Formula, Symmetry, System, Functional, Remark, Result
tetragonal Cd₃Mg₂TeS₄, "I-4m2, #119", N substitutional on S (N_S), "an ML model of the study of a defect (r²SCAN+rVV10, against HSE06's band edges, with one trapped carrier's self-interaction removed)", further charges may be stable, ΔEf of the defect at midgap under optimal growth conditions for its formation 2.09 eV
rhombohedral SnMgO₃, "R-3, #148", Al substitutional on Sn (Al_Sn), "an ML model of the study of a defect (r²SCAN, against HSE06's band edges, with one trapped carrier's self-interaction removed)", further charges may be stable, ΔEf of the defect at midgap under optimal growth conditions for its formation 1.36 eV
Ca2Bi2O5, P21/c, Cl on O's site, "an ML model of the study of a defect (r²SCAN, against HSE06's band edges)", further charges may be stable, ΔEf of the defect at midgap under optimal growth conditions for its formation 1.32 eV
Sr2HfGeO6, I4/m, interstitial Ru, "an ML model of the study of a defect (r²SCAN, against HSE06's band edges)", further charges may be stable, ΔEf of the defect at midgap under optimal growth conditions for its formation 6.93 eV
rhombohedral InBiSe₃, "R3m, #160", "antisite Se on the Bi sublattice (Se_Bi), growth conditions giving the lowest defect formation energy", ML-r²SCAN+rVV10 with HSE06 band edges, further charges may be stable, formation energy with the Fermi level at midgap 0.84 eV
monoclinic AlZnPS, "Cc, #9", "missing S atom (V_S), growth conditions giving the lowest defect formation energy", ML-r²SCAN+rVV10 with HSE06 band edges, further charges may be stable, formation energy with the Fermi level at midgap 2.33 eV
Sc2O3, C2/m, "interstitial Li, in the growth that favours it most", ML-r²SCAN with HSE06 band edges, further charges may be stable, formation energy with the Fermi level at midgap -0.52 eV
monoclinic HgAg₂SiSe₃S, "Cm, #8", native Ag interstitial (Agᵢ), "an ML model of the study of a defect (r²SCAN+rVV10, against HSE06's band edges)", further charges may be stable, ΔEf of the defect at midgap under optimal growth conditions for its formation 0.48 eV
monoclinic BaSi₇N₁₀, "Pc, #7", "La substitutional on Ba (La_Ba), growth conditions giving the lowest defect formation energy", ML-r²SCAN with HSE06 band edges, further charges may be stable, formation energy with the Fermi level at midgap 0.59 eV
CuSi4O9, P321, "Mg on Cu's site, in the growth that favours it most", ML-r²SCAN with HSE06 band edges, further charges may be stable, formation energy with the Fermi level at midgap 0.99 eV
cubic Bi₄Cu₃La₃, "I-43d, #220", Mg interstitial (Mgᵢ), "an ML model of the study of a defect (r²SCAN+rVV10, against HSE06's band edges)", further charges may be stable, ΔEf of the defect at midgap under optimal growth conditions for its formation 3.43 eV
Mg3Al14O24, Cm, "Li on Mg's site, in the growth that favours it most", ML-r²SCAN with HSE06 band edges, further charges may be stable, formation energy with the Fermi level at midgap -0.24 eV
AgBi2InS5, C2/m, "Bi vacancy, in the growth that favours it most", ML-r²SCAN with HSE06 band edges, further charges may be stable, formation energy with the Fermi level at midgap 0.60 eV
Bi2Te2Se, R-3m, interstitial H, "an ML model of the study of a defect (r²SCAN+rVV10, against HSE06's band edges)", further charges may be stable, ΔEf of the defect at midgap under optimal growth conditions for its formation 1.51 eV
orthorhombic Sb₂S₃, "Pnma, #62", "As substitutional on S (As_S), growth conditions giving the lowest defect formation energy", ML-r²SCAN+rVV10 with HSE06 band edges, further charges may be stable, formation energy with the Fermi level at midgap 0.63 eV
orthorhombic Li₄O₃, "Pnma, #62", "Ca substitutional on Li (Ca_Li), growth conditions giving the lowest defect formation energy", ML-r²SCAN with HSE06 band edges, further charges may be stable, formation energy with the Fermi level at midgap 1.44 eV
orthorhombic HfBa₃F₁₀, "Cmcm, #63", "O substitutional on F (O_F), growth conditions giving the lowest defect formation energy", ML-r²SCAN with HSE06 band edges, further charges may be stable, formation energy with the Fermi level at midgap 1.31 eV
Al2SiO5, Pnnm, "interstitial H, in the growth that favours it most", ML-r²SCAN with HSE06 band edges, further charges may be stable, formation energy with the Fermi level at midgap 1.28 eV
monoclinic Lu₆Ge₄O₁₇, "P2/c, #13", "antisite Ge on the Lu sublattice (Ge_Lu), growth conditions giving the lowest defect formation energy", ML-r²SCAN with HSE06 band edges, further charges may be stable, formation energy with the Fermi level at midgap 1.17 eV
monoclinic CdAg₂GeTe₃Se, "Cm, #8", "P substitutional on Se (P_Se), growth conditions giving the lowest defect formation energy", ML-r²SCAN+rVV10 with HSE06 band edges, further charges may be stable, formation energy with the Fermi level at midgap 0.83 eV
monoclinic Ti₂Sc₂O₇, "C2/m, #12", Rh substitutional on Ti (Rh_Ti), "an ML model of the study of a defect (r²SCAN, against HSE06's band edges)", further charges may be stable, ΔEf of the defect at midgap under optimal growth conditions for its formation 1.95 eV
tetragonal GaMg₂CuSe₄, "I-42m, #121", "Li substitutional on Mg (Li_Mg), growth conditions giving the lowest defect formation energy", ML-r²SCAN with HSE06 band edges, further charges may be stable, formation energy with the Fermi level at midgap 0.14 eV
monoclinic Ca₅SrO₆, "C2/m, #12", "Hf substitutional on Ca (Hf_Ca), growth conditions giving the lowest defect formation energy", ML-r²SCAN with HSE06 band edges, further charges may be stable, formation energy with the Fermi level at midgap -1.89 eV
tetragonal ScAgSe₂, "I-42d, #122", "native Se interstitial (Seᵢ), growth conditions giving the lowest defect formation energy", ML-r²SCAN with HSE06 band edges, further charges may be stable, formation energy with the Fermi level at midgap 0.99 eV